Surrogate-model predictions

## cubic BAs [F-43m], Li on the B sublattice paired with the C_As substitutional defect at nearest-neighbour distance
ML-estimated HSE06 results
binding energy associated with C_As(-1) + Li_B(-1) → C_As–Li_B(-2): 0.38 eV

## rutile SnO2 [P42/mnm], single Ni interstitial immediately neighbouring Be at a site normally held by Sn
surrogate HSE06 results
binding energy at E_F = mid-gap: 3.29 eV

## 2H-AlN, nearest-neighbour pair of one Te atom in place of a host N atom and the Sr-on-Al substitution
ML-predicted HSE06 results
binding energy of the complex formed via Sr_Al(-1) + Te_N(0) → Sr_Al–Te_N(-1): 0.76 eV

## alpha-quartz SiO2 [P3221], single O interstitial in the first coordination shell of the K_i defect
surrogate HSE06 results
pair binding energy (K_i(+1) + O_i(0) → K_i–O_i(+1)): 0.35 eV

## wurtzite GaN [P63mc], 1NN complex of one Zn atom in place of a host Ga atom with one La atom in place of a host Ga atom
estimated HSE06 results
E_B (neutral): 0.56 eV

## wurtzite BeO [P63mc], Nb_Be-N_i pair
surrogate HSE06 results
defect-pair binding energy for Nb_Be(+1) + N_i(0) → Nb_Be–N_i(+1): 2.57 eV

## molybdenite (MoS2) [P63/mmc], V_Mo vacancy beside antimony substituting for molybdenum
ML-predicted HSE06 results
neutral complex dissociation energy: 0.64 eV

## o-HfO2 [Pca21], complex of selenium substituting for oxygen and tantalum replacing a hafnium atom
estimated HSE06 results
binding energy for E_F pinned at the host's own trapped hole's level: -0.98 eV

## monoclinic ZrO2, nearest-neighbour pair of B substituting for Zr and a single I atom replacing O
ML-HSE06 results
binding energy (positive if they attract) (B_Zr(-1) + I_O(+1) → B_Zr–I_O(0)): 2.3 eV

## α-Al2O3 [R-3c], Na on Al's site next to interstitial vanadium (V, which isn't a vacancy)
ML-HSE06 hybrid DFT results
binding energy (positive if they attract) (between neutral defects): 10.15 eV

## bixbyite In2O3 [Ia-3], nearest-neighbor pair of interstitial oxygen and selenium substituting for oxygen
ML-predicted HSE06 results
neutral-state association energy: 0.55 eV

## hafnon (HfSiO4), substitutional Al on the Hf site with a single O vacancy as its nearest neighbour
surrogate HSE06 results
binding energy (positive if they attract) (Al_Hf(-1) + v_O(0) → Al_Hf–v_O(-1)): -0.09 eV

## cuprite Cu2O, P on O's site next to Si on Cu's site
ML-HSE06 results
binding energy (positive if they attract) (between neutral defects): 1.99 eV

## zinc-blende GaAs [F-43m], interstitial Cu atom and one Na atom in an interstitial position side by side
ML-estimated HSE06 results
binding energy (positive if they attract) (Cu_i(+1) + Na_i(+1) → Cu_i–Na_i(+2)): -0.13 eV

## HfZrO4 [Pc], Ba in place of one Hf atom paired with La on the Hf site, an ordered alloy
estimated HSE06 results
binding energy in the neutral charge state: 0.33 eV

## 4H-SiC, magnesium substituting for silicon next to a silicon interstitial
ML-HSE06 results
pair binding energy at total charge 0: 3.04 eV

## zinc-blende ZnSe, Ga at a Zn site paired with a Cl interstitial
surrogate HSE06 results
charge-conserving binding energy for Ga_Zn(+1) + Cl_i(+1) → Ga_Zn–Cl_i(+2): -0.25 eV

## monoclinic gallium oxide, vanadium at an interstitial site adjacent to Si incorporated on the Ga sublattice
estimated HSE06 hybrid DFT results
binding energy (positive if they attract) (between neutral defects): 0.02 eV

## wurtzite ZnO [P63mc], Na_Zn substitution next to Y at a Zn site
ML-predicted HSE06 results
binding energy for Na_Zn(-1) + Y_Zn(+1) → Na_Zn–Y_Zn(0): 0.5 eV

## crystalline InGaZnO4, with Ga and Zn ordered in rows, Nb_Zn-K_i complex
surrogate HSE06 results
energy released by the reaction Nb_Zn(+3) + K_i(+1) → Nb_Zn–K_i(+4): -0.91 eV

## bulk 2H-WSe2, Ti substituting for W immediately neighbouring C on the Se sublattice
estimated HSE06 results
binding energy (positive if they attract) (C_Se(-1) + Ti_W(-1) → C_Se–Ti_W(-2)): -0.13 eV

## orthorhombic Si2N2O, F_O-I_O complex
surrogate HSE06 results
pair binding energy for a Fermi level at the conduction band's bottom: 0.27 eV

## zinc-blende GaP, interstitial H and a single In atom replacing Ga on neighbouring sites
estimated HSE06 results
pair binding energy for a Fermi level at mid-gap: 0.09 eV

## zinc-blende ZnS, interstitial C adjacent to the Cu_i defect
surrogate HSE06 results
binding energy (positive if they attract) (Fermi level at the conduction band's bottom): 1.04 eV

## diamond cubic Si [Fd-3m], Sc on Si's site next to interstitial Co
surrogate HSE06 results
Fermi-level-dependent binding energy at the valence band's top: 0.63 eV

## beta-Si3N4, Nb_Si substitution paired with a sulfur atom occupying a nitrogen site
ML-estimated HSE06 results
binding energy (attraction positive) for Nb_Si(0) + S_N(+1) → Nb_Si–S_N(+1): 0.61 eV

## cubic GaSb, C on Ga's site next to K on Ga's site
ML-estimated HSE06 results
neutral-state association energy: 1.45 eV

## quartz-type GeO2, 1NN complex of Nb substituting for Ge with the Ca-on-Ge substitution
ML-HSE06 results
binding energy of the neutral pair: 3.78 eV

## zinc-blende ZnTe, Y substituting for Zn beside Si substituting for Te
ML-predicted HSE06 results
binding energy (positive if they attract) (Fermi level at the valence band's top): 0.42 eV

## cubic diamond (C), Ca in place of one C atom next to S on the C site
ML-HSE06 results
neutral-state association energy: 6.86 eV

## sphalerite-type CdTe, Ag substituting for Cd next to substitutional Ag on the Cd sublattice
estimated HSE06 results
binding energy (Fermi level at the valence band's top): 0.17 eV

## fluorite CaF2, complex of a Cl_F substitution and a H interstitial
ML-predicted HSE06 results
reaction energy gain for Cl_F(+2) + H_i(+1) → Cl_F–H_i(+3): -0.52 eV